Values estimated by a neural network for materials that may not exist

an ML model of a learned potential run on Ge–Sb–Se–S glass (24 at.% Ge, 23 at.% Sb, 38 at.% Se and 15 at.% S) finished: density (d) = 4.6 g cm⁻³
ML-DFT (r2SCAN) run on BaSrMg2Ge2 (space group P-3m1) finished: unscreened plasma frequency = 1.4 eV
ML-DFT (r2SCAN) run on ZnGaCr₄Te₈ (space group #216) finished: predicted E_gap = 0.0 eV
ML-DFT (r2SCAN) run on Sr₂Fe₂GaGe₂Si (space group #38) finished: shear modulus G = 42 GPa